# Output of a DFT surrogate for possibly hypothetical materials (not calculations)

* La2O2Se(0001)/rhombohedral LaAlO3(0001): ML-r2SCAN+rVV10 (remark: this method failed a lab check) work of separation 1.3 J/m²